Surrogate-model predictions

{"compound": "ZrH2 (101)/WC (10-10)", "method": "estimated r2SCAN+rVV10", "work of separation (WoS) [J/m²]": 3.7}
{"compound": "Cr2AlC (0001)/InAs (111)A", "method": "estimated r2SCAN+rVV10", "remark": "this method failed a lab check: work of separation", "work of separation (WoS) [J/m²]": 3}
{"compound": "Sc3InN (111)/SiC (111)B [F-43m]", "method": "estimated r2SCAN+rVV10", "remark": "this method failed a lab check: work of separation", "work of separation (WoS) [J/m²]": 4.5}
{"compound": "HfMo2 (110)/PrMg (100)", "method": "estimated r2SCAN+rVV10", "work of separation (WoS) [J/m²]": 3.1}
{"compound": "V3S (110)/AgInO2 (01-12)", "method": "estimated r2SCAN+rVV10", "remark": "this method failed a lab check: work of separation", "work of separation (WoS) [J/m²]": 2.1}
{"compound": "Au (111) in contact with KBr (001) (rock salt structure)", "method": "estimated r2SCAN+rVV10", "remark": "this method failed a lab check: a work of adhesion's change between two substrates", "interfacial cleavage energy [J/m²]": 0.5}
{"compound": "Fm-3m NaI(100) on Fm-3m NaBr(110)", "method": "estimated r2SCAN+rVV10", "work of separation (WoS) [J/m²]": 0.2}
{"compound": "Pb (111) in contact with MgF2 (100) (rutile structure)", "method": "estimated r2SCAN+rVV10", "remark": "this method failed a lab check: a work of adhesion's change between two substrates", "interfacial cleavage energy [J/m²]": 0.3}
{"compound": "Mo2B (001)/In4Se3 (010)", "method": "estimated r2SCAN+rVV10", "remark": "this method failed a lab check: work of separation", "work of separation (WoS) [J/m²]": 1.7}
{"compound": "monoclinic MoO2 (10-1)/Ti3Al (10-10)", "method": "estimated r2SCAN+rVV10", "work of separation (WoS) [J/m²]": 4.8}
{"compound": "RbDyO2 (10-11)/YOF (0001)", "method": "estimated r2SCAN+rVV10", "work of separation (WoS) [J/m²]": 0.3}
{"compound": "ScVO4 (100)/BAs (111)A", "method": "estimated r2SCAN+rVV10", "work of separation (WoS) [J/m²]": 1.5}